Provenance: each value below was estimated by a machine-learned model emulating the named method, and none was calculated or measured. Some random noise has been added.

Here the complex binding energy for neutral pair from neutral constituents (> 0 is attractive) for Ni_Ge–Ru_i in zinc-blende Si0.5Ge0.5 (chemically ordered alloy) is given by ML-estimated hybrid DFT (HSE06) as about 1.6 eV.
The ML-estimated hybrid DFT (HSE06) functional places the binding energy (positive if they attract) (between neutral defects) for the N_Ge-F_i complex in zinc blende SiGe (chemically ordered alloy) at 2.9 eV.
Question: For a substitutional lithium atom adjacent to a substitutional cobalt atom in Si, what is the complex binding energy (energy cost of separating the pair) for neutral defects in ML-estimated hybrid DFT (HSE06)? Answer: about 1.33 eV.
Checked the ML-estimated hybrid DFT (HSE06) incremental interstitial binding energy for Ge containing an extra boron atom between lattice sites attached to a vacancy whose nearest neighbours include one Ga (remark: all defects neutral) and got about 5.3 eV.
Within ML-estimated hybrid DFT (HSE06), the incremental interstitial binding energy for the defect in Si made by adding one nitrogen atom in an interstitial position to a vacancy whose nearest neighbours include one Bi (remark: all defects neutral) comes to 3.5 eV.
Going by ML-estimated hybrid DFT (HSE06), the binding energy (positive if they attract) (between neutral defects) for a pair made of P on the Si site and Ni at an interstitial site (P_{Si}–Ni_{i}) in zinc-blende Si0.5Ge0.5 (F-43m, ordered arrangement of the alloy atoms) should be 0.6 eV.
In the case of Br on Ge's site next to Cr on Si's site in zinc-blende SiGe (F-43m, an ordered alloy), the binding energy (positive if they attract) (between neutral defects) from ML-estimated hybrid DFT (HSE06) is about 2.23 eV.
The ML-estimated hybrid DFT (HSE06) pair binding energy (neutral pair from neutral constituents, positive = bound) for the Ru_i–Na_i center in diamond cubic elemental silicon (#227) is 0.9 eV.
Result for the vacancy-centred AsV cluster in germanium with the Ni_i defect attached, ML-estimated hybrid DFT (HSE06) level, incremental binding energy (separate cluster and interstitial minus the combined complex, all neutral): 3.2 eV.
The ML-estimated hybrid DFT (HSE06) number for the overall cluster binding energy (all species neutral, positive when more stable than the fully separated parts) of a dopant-vacancy complex of composition ZnSn2V in germanium (Ge) is 2.25 eV.
Note that the ML-estimated hybrid DFT (HSE06) vacancy-dopant cluster binding energy (amount by which the neutral cluster lies below all its isolated neutral parts) for a complex of one vacancy and two C and one Al on adjoining lattice sites in silicon (Si) is 2.67 eV.
With the ML-estimated hybrid DFT (HSE06) functional, the association energy (positive means attraction) for neutral pair from neutral constituents for a rhenium–zirconium defect pair (Re<sub>Si</sub>–Zr<sub>Si</sub>) in Si works out to 2.20 eV.
The value we adopt for the ML-estimated hybrid DFT (HSE06) cumulative binding energy of the P4V cluster in diamond-cubic Ge (Fd-3m) (remark: all defects neutral) is about 5.8 eV.
The ML-estimated hybrid DFT (HSE06) number for the binding energy (positive if they attract) (between neutral defects) of Cd on Si's site next to interstitial Au in zinc-blende SiGe (F-43m, an ordered alloy) is 1.3 eV.
The ML-estimated hybrid DFT (HSE06) E_bind (neutral pair from neutral constituents, energy cost of separating the pair) for In on Ge's site next to O on Ge's site in zinc-blende SiGe (F-43m, an ordered alloy) is 1.27 eV.
